Surrogate-model predictions

| formula | system | theory | migration barrier [eV] |
|---|---|---|---|
| monoclinic HfO2 | Cu diffusing interstitially, q = 0 | ML-DFT-r2SCAN | 1.88 |